Output of a DFT surrogate (not simulated directly)

## ordered In0.25Al0.75N (space group Cm), In vacancy diffusion, ion charge: 3, path: the easiest
ML-r2SCAN on a learned potential's paths results
diffusion barrier: 1.23 eV

## Sr3SiN3H (space group Cmce)
ML-HSE06 results
predicted E_gap: 3.05 eV

## CaHf8O6 (space group P2/m), (11-3) slab
ML-r2SCAN results
surface energy: 1.49 J/m2

## HfZn5Sn (space group P4/mmm)
ML-r2SCAN results
formation energy: -0.09 eV atom⁻¹